## monoclinic Ca<sub>3</sub>Cd<sub>4</sub>Se<sub>6</sub>I<sub>2</sub>(001) surface (space group P2/c)
ML-r²SCAN results
IP: 6.35 eV

## Be2Y2Se4S (space group P-3m1), (0001) surface
ML-r2SCAN+rVV10 results
IP: 6.42 eV

## orthorhombic GeO<sub>2</sub> (germanium(IV) oxide) (space group Pbcn), (021) surface
ML-GGA-PBEsol results
IP: 8.17 eV

## ScVBiSe2O7 (space group C2/c), (100) surface
ML-r²SCAN results
IP: 4.22 eV

## tetragonal Cs<sub>4</sub>Sb<sub>2</sub>IF<sub>2</sub>Cl<sub>9</sub>(112) surface (space group I-4m2)
ML-r²SCAN results
IP: 5.46 eV

## orthorhombic Zn<sub>4</sub>SnS<sub>6</sub>(001) surface (space group C222)
ML-r²SCAN results
IP: 6.04 eV

## monoclinic Bi<sub>3</sub>MgONSe<sub>3</sub>(112) surface (space group P2<sub>1</sub>/m)
ML-r2SCAN+rVV10 results
IP: 4.97 eV

## Sn3Fe3(SeO4)4 (space group P-1), (02-1) surface
ML-r²SCAN results
IP: 4.73 eV

## monoclinic HgAsO<sub>2</sub>(001) surface (space group P2<sub>1</sub>/c)
ML-r²SCAN results
IP: 5.96 eV

## CdZnS2 (space group Pna21), (120) surface
ML-r2SCAN+rVV10 results
IP: 6.24 eV

## cubic Er<sub>3</sub>Ag<sub>3</sub>Sb<sub>4</sub>(110) surface (space group I-43d)
ML-r2SCAN+rVV10 results
remark: 4f levels left out
IP: 4.73 eV

## orthorhombic MgZnO<sub>2</sub>(100) surface (space group Pna2<sub>1</sub>)
ML-r2SCAN+rVV10 results
IP: 5.86 eV